crystal & theory & remark & conduction band lineup (second layer measured from the first layer) [eV] \\
\hline
junction between In$_x$Ga$_{1-x}$As (x = 0.125) and In$_x$Ga$_{1-x}$As (x = 0.0625), (001) orientation, at the in-plane lattice constant of In$_{0.0625}$Ga$_{0.9375}$As & ML-HSE06+SOC & this method failed a lab check & 0.06 \\
junction between Si$_{1-x}$Ge$_x$ (x = 0.34375) and GaP$_{1-x}$Sb$_x$ (x = 0.3125), (001) orientation, at the in-plane lattice constant of Si$_{0.75}$Ge$_{0.25}$ & ML-HSE06+SOC & this method failed a lab check & 0.34 \\
junction between Al$_x$Ga$_{1-x}$N (x = 0.125) and In$_{0.1875}$Al$_{0.1875}$Ga$_{0.625}$N, (10−10) orientation, at the in-plane lattice constant of GaN & ML-HSE06+SOC & this method failed a lab check & -0.39 \\
junction between In$_x$Ga$_{1-x}$As (x = 0.4375) and In$_{0.25}$Ga$_{0.75}$As$_{0.5625}$Sb$_{0.4375}$, (001) orientation, at the in-plane lattice constant of InAs & ML-HSE06+SOC & this method failed a lab check & 0.26 \\
junction between In$_x$Ga$_{1-x}$Sb (x = 0.3125) and InAs$_{1-x}$P$_x$ (x = 0.625), (001) orientation, at the in-plane lattice constant of InP & ML-HSE06+SOC & this method failed a lab check & -0.53 \\
junction between In$_x$Ga$_{1-x}$P (x = 0.3125) and Si$_{1-x}$Ge$_x$ (x = 0.875), (001) orientation, at the in-plane lattice constant of GaAs & ML-HSE06+SOC & this method failed a lab check & -0.23 \\
junction between In$_x$Ga$_{1-x}$P (x = 0.5) and MgSe, (001) orientation, at the in-plane lattice constant of GaAs & ML-HSE06+SOC & this method failed a lab check & 0.28 \\
junction between Ge and In$_x$Al$_{1-x}$As (x = 0.25), (001) orientation, at the in-plane lattice constant of InP & ML-HSE06+SOC & this method failed a lab check & 0.58 \\
junction between GaAs$_{1-x}$P$_x$ (x = 0.6875) and Al$_{0.9375}$Ga$_{0.0625}$As$_{0.375}$P$_{0.625}$, (110) orientation, at the in-plane lattice constant of GaP & ML-HSE06+SOC & this method failed a lab check & -0.54 \\
junction between CdS$_{0.25}$Se$_{0.0625}$Te$_{0.6875}$ and InSb, (110) orientation, at the in-plane lattice constant of MgS$_{0.0625}$Te$_{0.9375}$ & ML-HSE06+SOC & this method failed a lab check & 0.04 \\
junction between Al$_x$Ga$_{1-x}$As (x = 0.125) and Zn$_x$Cd$_{1-x}$S (x = 0.375), (110) orientation, at the in-plane lattice constant of GaAs & ML-HSE06+SOC & this method failed a lab check & -0.46 \\
junction between In$_x$Al$_{1-x}$Sb (x = 0.1875) and In$_{0.75}$Al$_{0.25}$As$_{0.75}$Sb$_{0.25}$, (001) orientation, at the in-plane lattice constant of In$_{0.375}$Al$_{0.625}$As & ML-HSE06+SOC & this method failed a lab check & -0.49 \\
junction between In$_{0.1875}$Al$_{0.125}$Ga$_{0.6875}$As$_{0.8125}$P$_{0.1875}$ and In$_{0.5}$Al$_{0.3125}$Ga$_{0.1875}$P, (001) orientation, at the in-plane lattice constant of AlAs & ML-HSE06+SOC & this method failed a lab check & 0.23 \\
junction between Al$_x$Ga$_{1-x}$N (x = 0.375) and In$_x$Al$_{1-x}$N (x = 0.25), (0001) orientation, at the in-plane lattice constant of GaN & ML-HSE06+SOC & this method failed a lab check & -0.37 \\
Al0.6875Ga0.3125N/In0.125Al0.1875Ga0.6875N on GaN(0001) & ML-HSE06+SOC & this method failed a lab check & -0.98 \\
junction between In$_{0.3125}$Al$_{0.1875}$Ga$_{0.5}$Sb and In$_{0.5}$Al$_{0.5}$As$_{0.5}$Sb$_{0.5}$, (001) orientation, at the in-plane lattice constant of GaSb & ML-HSE06+SOC & this method failed a lab check & -0.15 \\
AlAs0.8125P0.1875/Al0.25Ga0.75As0.75P0.25 on GaAs(001) & ML-HSE06+SOC & this method failed a lab check & 0.29 \\
Zn0.25Cd0.75Se/In0.4375Al0.125Ga0.4375As on InP(001) & ML-HSE06+SOC & this method failed a lab check & 0.09 \\
junction between In$_{0.125}$Ga$_{0.875}$As$_{0.8125}$P$_{0.1875}$ and Ge, (001) orientation, at the in-plane lattice constant of Ge & ML-HSE06+SOC & this method failed a lab check & 0.04 \\
junction between Al$_{0.5}$Ga$_{0.5}$As$_{0.625}$P$_{0.375}$ and AlAs$_{1-x}$Sb$_x$ (x = 0.5), (001) orientation, at the in-plane lattice constant of GaAs & ML-HSE06+SOC & this method failed a lab check & -0.15 \\
GaAs0.8125P0.1875/In0.1875Al0.25Ga0.5625As on GaAs(001) & ML-HSE06+SOC & this method failed a lab check & -0.04 \\
junction between InAs$_{1-x}$P$_x$ (x = 0.0625) and Hg$_{0.25}$Mg$_{0.75}$S$_{0.3125}$Se$_{0.6875}$, (001) orientation, at the in-plane lattice constant of InP & ML-HSE06+SOC & this method failed a lab check & 0.55 \\
junction between In$_x$Ga$_{1-x}$N (x = 0.0625) and In$_{0.3125}$Al$_{0.625}$Ga$_{0.0625}$N, (0001) orientation, at the in-plane lattice constant of GaN & ML-HSE06+SOC & this method failed a lab check & -0.07 \\
In0.1875Al0.0625Ga0.75As/Hg0.0625Cd0.9375Se on GaAs(110) & ML-HSE06+SOC & this method failed a lab check & -0.52 \\
junction between MgS and ZnSe$_{1-x}$Te$_x$ (x = 0.25), (001) orientation, at the in-plane lattice constant of Hg$_{0.4375}$Mg$_{0.5625}$Se & ML-HSE06+SOC & this method failed a lab check & -0.62 \\
junction between In$_x$Al$_{1-x}$As (x = 0.875) and In$_{0.25}$Al$_{0.1875}$Ga$_{0.5625}$As, (001) orientation, at the in-plane lattice constant of GaSb & ML-HSE06+SOC & this method failed a lab check & 0.16 \\
junction between GaAs$_{1-x}$Sb$_x$ (x = 0.125) and Si, (110) orientation, at the in-plane lattice constant of Ge & ML-HSE06+SOC & this method failed a lab check & -0.39 \\
junction between InAs and In$_{0.9375}$Ga$_{0.0625}$As$_{0.125}$P$_{0.875}$, (001) orientation, at the in-plane lattice constant of InP & ML-HSE06+SOC & this method failed a lab check & 0.42 \\
junction between AlSb and In$_{0.4375}$Al$_{0.5625}$As$_{0.625}$P$_{0.375}$, (001) orientation, at the in-plane lattice constant of InP & ML-HSE06+SOC & this method failed a lab check & -0.14 \\
In0.75Ga0.25P0.8125Sb0.1875/Al0.375Ga0.625Sb on InP(001) & ML-HSE06+SOC & this method failed a lab check & 0.61 \\
junction between In$_{0.125}$Al$_{0.5}$Ga$_{0.375}$As and AlAs, (001) orientation, at the in-plane lattice constant of GaAs & ML-HSE06+SOC & this method failed a lab check & -0.22 \\
junction between Al$_x$Ga$_{1-x}$Sb (x = 0.8125) and Zn$_x$Cd$_{1-x}$Se (x = 0.0625), (110) orientation, at the in-plane lattice constant of In$_{0.125}$Ga$_{0.875}$Sb & ML-HSE06+SOC & this method failed a lab check & -1.29 \\